Estimates, from a fitted model

For each compound: ML-estimated atomic volume Ω [Å^3]; ML-estimated maximum zone-centre phonon frequency [cm⁻¹]
Zn₃Si₂P₉H₃O₃₁ | 11.51 1900
P21/c EuSi5O8 | 13.91 1081
TiAg₈O₆ | 14.71 609
SiB₄H₉I₂ | 15.01 2912
TiAg2Te3 | 26.0 240
Cu₂.₀₉Zn₁.₀₆Ge₀.₉₁₂Si₀.₀₃₈Se₄ | 21.7 318
orthorhombic TbNiH₃SeO₇ (No. 19) | 10.74 2194
K2WCO6 | 14.45 1550
TbNb₁₆O₄₄ | 13.56 952
Yb₂SnS₅ | 21.5 340
Li₃ClO₅ | 10.41 1192
Sr₃LuB₃O₉ | 12.70 1342
Ta7B6C3 | 10.44 906
Sb₂Se₀.₉₆S₂.₀₄ | 25.3 297
Li₃B₃H₂O₇ | 8.73 2655
Li2S2O3 | 14.12 930
Sm₉FeAg₆O₈ | 17.96 419
Si₅H₈AgClN₂ | 13.93 2249
Tm₂Ir₂S₇ | 18.52 386
K6Ge2Se7 | 32.1 292
hexagonal Si₂MnOs₃ (No. 191) | 13.23 421
CeNiCr5O10 | 10.50 711
ReH₅C₂N₃ | 10.83 3199
Ca3P4O13 | 12.42 1190
RbHoCa₂O₃F₂ | 16.07 627
TeSeSn | 28.9 218
N₃O₉Y | 13.41 1613
NaAs₄ClS₆ | 23.6 412
I4/mmm LuBi4S5O4 | 19.30 540
Cmcm NaGd2Ag3Se5 | 24.1 213
Lu₃In₅S₁₂ | 22.4 355
Ho₂Te₂S₂O₁₃ | 13.85 1176